BiRhSe has an ML-estimated lattice thermal conductivity κ_L that is 4.53 W/mK.